# Machine-learning estimates for possibly hypothetical materials (not first-principles results)

Fm-3m LiCl(100) on Fdd2 Au2O3(110) / ML-r2SCAN+rVV10 (remark: this method failed a lab check) / interfacial work of separation: 1.14 J/m^2